# Surrogate-model predictions for possibly hypothetical materials

crystal & symmetry & case & theory & remark & result \\
\hline
Hf$_{5}$BSe$_{4}$ (10$\bar{1}$10) surface & R$\bar{3}$m & - & ML-r2SCAN & - & r2SCAN-calculated sulfur adsorption energy ΔE_S -2.55 eV \\
Ba2CaP2 & Ibam & Ca vacancy, in the growth that favours it most & ML-r²SCAN+rVV10 with HSE06 band edges & further charges may be stable & defect formation energy at mid-gap 1.55 eV \\
ScLaSr$_{3}$S$_{6}$ & R$\bar{3}$c & - & ML-r²SCAN+rVV10 & - & average electron effective mass 1.96 m_0 \\
PtIr$_{3}$Mn$_{4}$ (111) surface & P4/mmm & - & ML-r2SCAN & - & surface energy σ 2.42 J/m2 \\
glassy K$_{2}$O–B$_{2}$O$_{3}$–SiO$_{2}$–BaO (42.1 mol% K$_{2}$O, 16.7 mol% B$_{2}$O$_{3}$, 25.4 mol% SiO$_{2}$, 15.9 mol% BaO) & - & - & ML-r²SCAN+rVV10 & a learned potential made the glass & energy of formation -2.54 eV per atom \\
K2Mg2Ge2O7 & P-31m & (2-1-11) surface, from the bulk band edges & ML-r2SCAN & - & ionisation energy 6.10 eV \\
PtRb$_{2}$F$_{6}$ & C2/m & - & ML-r2SCAN & - & total (electronic + ionic) dielectric constant 5.15 \\
UCe$_{3}$Sb$_{4}$ & Cm & - & ML-r2SCAN & - & heat of formation -1.10 eV per atom \\
Sc$_{3}$CsSb$_{2}$Te$_{2}$ & R$\bar{3}$m & - & ML-r²SCAN+rVV10 & - & G-modulus 28.7 GPa \\
SnGaHoO$_{5}$ & Cm & - & ML-r2SCAN & - & heat of formation -2.57 eV per atom \\
interface of InAlP (In fraction 0.5625) with AlGaAs (Al fraction 0.5) on a (110) In$_{0.4375}$Al$_{0.5625}$As substrate & - & - & ML-HSE06 with spin–orbit coupling & this method failed a lab check & CBO (second layer relative to the first layer) -0.11 eV \\
In0.6875Ga0.3125As0.5625Sb0.4375/In0.25Al0.5Ga0.25As0.1875Sb0.8125 on GaSb(001) & - & - & ML-HSE06 with spin–orbit coupling & this method failed a lab check & CBO (second layer relative to the first layer) 0.86 eV \\
Tl2CdSnBr6 & R3 & - & ML-HSE06 & - & estimated E$_{g}$ 2.64 eV \\
SrZr0.5Hf0.5O3/KTa0.25Sb0.75O3 on SrSnO3(001) & - & - & an ML model of a dielectric-dependent hybrid with spin–orbit coupling & this method failed a lab check & VBO (first layer relative to the second layer) -0.07 eV \\
glassy Ge$_{37}$Te$_{38}$S$_{25}$ (at.%) & - & - & ML-r²SCAN+rVV10 & a learned potential made the glass & energy of formation -0.07 eV per atom \\
FeSr$_{2}$O$_{3}$Cl & P4/nmm & - & ML-HSE06 & - & high-frequency dielectric constant 3.90 \\
Cu$_{2}$TeCl$_{6}$ (10$\bar{1}$4) surface & R$\bar{3}$ & - & ML-r²SCAN+rVV10 & - & ionisation energy 6.12 eV \\
Ba$_{2}$FrGeO$_{4}$F (100) surface & I4/mcm & - & ML-r2SCAN & - & ionisation energy 3.85 eV \\
SrAu2Sn2 & P4/nmm & (103) surface & ML-r2SCAN & - & WF 3.96 eV \\
AgSiTaO5 & C2/c & - & ML-HSE06 & - & high-frequency dielectric constant 3.79 \\
TmN & Fm-3m & at 300 K & ML-r2SCAN & - & κ$_{L}$ (isotopically pure) 26.7 W/m·K \\
interface of In$_{0.1875}$Ga$_{0.8125}$As$_{0.5625}$P$_{0.4375}$ with AlGaAs (Al fraction 0.3125) on a (001) AlP$_{0.4375}$Sb$_{0.5625}$ substrate & - & - & ML-HSE06 with spin–orbit coupling & this method failed a lab check & VBO (first layer relative to the second layer) 0.03 eV \\
Rb$_{2}$SnO$_{6}$H$_{6}$ & R$\bar{3}$ & - & ML-r2SCAN & - & total (electronic + ionic) dielectric constant 6.55 \\
TaSnYb$_{2}$O$_{6}$ (010) surface & C2/m & - & ML-r2SCAN & - & surface energy σ 0.85 J/m2 \\
Fe$_{5}$Ge (111) surface & Cmmm & - & ML-r2SCAN & - & WF 4.13 eV \\
BaZnCO$_{3}$F$_{2}$ & Pbcm & neutral carbon vacancy, C-rich & ML-r2SCAN & - & defect formation enthalpy ΔH$_{f}$ 7.51 eV \\
V$_{2}$SrO$_{6}$ (332) surface & P4/nbm & from the bulk band edges & ML-r2SCAN & - & ionisation energy 7.83 eV \\
Ru$_{6}$Ta$_{2}$B & Fm$\bar{3}$m & - & ML-r2SCAN & - & intraband plasma frequency 5.02 eV \\
glassy Ge$_{40}$Sb$_{34}$Te$_{13}$Se$_{13}$ (at.%) & - & - & ML-r²SCAN with HSE06's shift & a learned potential made the glass; this method failed a lab check & estimated optical gap E$_{opt}$ from Tauc extrapolation 0.28 eV \\
Al$_{2}$CaC$_{2}$O$_{8}$ (10$\bar{1}$0) surface & P$\bar{3}$ & from the bulk band edges & ML-r2SCAN & - & ionisation energy 8.17 eV \\
Ga$_{2}$AsSb(001) covered by IrO$_{2}$ & - & - & ML-r²SCAN with HSE06 band edges & this method failed a lab check & Schottky barrier to the conduction band 0.35 eV \\
Ti3Sn2W3 & Pmmm & - & ML-r2SCAN & - & G-modulus 67 GPa \\